Estimates for ideal, clean interfaces

formula & functional & remark & work of separation W_sep [J/m²] \\
\hline
cubic Nb (110) on cubic ScAuSn (100) & ML-estimated r²SCAN+rVV10 & this method failed a lab check: work of separation & 2.58 \\